crystalline Mo3Al on amorphous HfSiO4 with 4.5 O/nm² between them by ML-DFT (r2SCAN) (remark: a learned potential made the glass; this method failed a lab check) => effective work function (EWF) 4.53 eV
Ba2SrCd9Ag2Au4 (I4/mmm) by ML-DFT (r2SCAN) => estimated energy band gap 0.00 eV
LiAlB₂O₅ (C2/c), at T = 300 K by ML-DFT (r2SCAN) => lattice thermal conductivity without isotope scattering 2.53 W m⁻¹ K⁻¹
CsGdS₂ (R3̄m), (0001)-oriented surface, from the bulk band edges by ML-hybrid DFT (HSE06) => ionization potential 2.21 eV
C₁₇H₁₅NO (P1̄) by ML-DFT (r2SCAN) => high-frequency relative permittivity 3.06
EuGe2VO7 (C2) by ML-DFT (r2SCAN) => shear modulus 54 GPa
a-Hf₀.₅₂Al₀.₄₈OxNy (N/(N+O) = 0.23) by ML-r2SCAN+rVV10 (remark: a learned potential made the glass) => ΔE_form -3.00 eV per atom
NbPt₈ (I4/mmm), (411)-oriented surface by ML-DFT (r2SCAN) => work function φ 5.26 eV
InAlP (In fraction 0.375)/GeSn (Sn fraction 0.03125) interface, (110) orientation, at the in-plane lattice constant of InAs₀.₆₈₇₅P₀.₃₁₂₅ by ML-HSE06 with spin–orbit coupling (remark: this method failed a lab check) => valence band offset Ev(In₀.₃₇₅Al₀.₆₂₅P) − Ev(Ge₀.₉₆₈₇₅Sn₀.₀₃₁₂₅) -1.14 eV
YLaRh2 (P4/mmm) by ML-DFT (r2SCAN) => ΔEf -0.77 eV per atom
AgIrAl₂O₄ (P6̄m2), V(Ag)⁰ center, μ_Ag at the Ag-rich limit by ML-DFT (r2SCAN) => energy of formation 0.17 eV
Ga₇BSb₈ (P2₁/m) by ML-DFT (r2SCAN) => shear modulus 33.7 GPa
AgTa3Se6 (Cmc21) by ML-DFT (r2SCAN) => ΔEf -0.76 eV per atom
Tl₂MgSiTe₄ (I4̄2m), Hᵢ center by an ML model of the study of a defect (r2SCAN+rVV10, against HSE06's band edges) (remark: further charges may be stable) => ΔEf of the defect at midgap under optimal growth conditions for its formation 1.46 eV
Ga₃N₂ (R3̄c), (112̄3)-oriented surface by ML-BEEF-vdW, on RPBE's structures => ΔE_ads of O* (DFT, BEEF-vdW) 0.00 eV
Cs₆PdTa₄F₂₈ (P1̄) by ML-r2SCAN+rVV10 => estimated energy band gap 2.58 eV
Y2Te2O7 (Fd-3m), neutral O vacancy, O-rich by ML-DFT (r2SCAN) => energy of formation 2.47 eV
Li₄HgP₂ (Cc) by ML-r2SCAN+rVV10 => electron effective mass 0.35 mₑ
Ba3Rh4Cu2 (C2/m) by ML-DFT (r2SCAN) => bulk modulus 65 GPa
Ti₃TeO₈ (P6₃mc) by ML-DFT (r2SCAN) => electron effective mass 3.5 mₑ
CdMnP₄ (P2₁/c), (100)-oriented surface by ML-DFT (r2SCAN) => ionization potential 4.54 eV
a-As₂₅Ga₉S₆₆ by ML-r2SCAN+D3 (remark: a learned potential made the glass) => estimated band gap Eg excluding band-tail states 1.86 eV
Nb₂Ga₂C (P6₃/mmc) by ML-DFT (r2SCAN) => ΔEf -0.47 eV per atom
Pt3Sn(111) on LiYF4(112) (scheelite structure) by ML-r2SCAN+rVV10 (remark: this method failed a lab check) => W_sep 0.46 J/m²
CrNb₂Mo₂O₁₄ (Cm) by ML-r2SCAN+rVV10 => electron effective mass 1.85 mₑ
Co₂C₃O₃H₃P₂ (Cmc2₁) by ML-DFT (r2SCAN) => electron effective mass 12.4 mₑ
CdPd (Pbca) by ML-hybrid DFT (HSE06) => estimated energy band gap 0.00 eV
ordered In₀.₁₂₅Al₀.₈₇₅As (F4̄3m), V(As) center by ML-r2SCAN+rVV10 with HSE06 band edges (remark: further charges may be stable) => (0/-) charge transition level above the VBM 1.32 eV
In0.1875Al0.5Ga0.3125N/Al0.0625Ga0.9375N on GaN(10−10) by ML-HSE06 with spin–orbit coupling (remark: this method failed a lab check) => valence band offset Ev(In₀.₁₈₇₅Al₀.₅Ga₀.₃₁₂₅N) − Ev(Al₀.₀₆₂₅Ga₀.₉₃₇₅N) -0.12 eV
Li3Zn4AsS8 (P-4), (111) surface by ML-DFT (r2SCAN) => surface energy γ 0.46 J/m²
a-Se₃₇Sn₃₀Te₃₃ by ML-r2SCAN+rVV10 (remark: a learned potential made the glass) => Young modulus 22.2 GPa
SbTi₂Ge (Cmcm), (010)-oriented surface by ML-DFT (r2SCAN) => work function φ 4.75 eV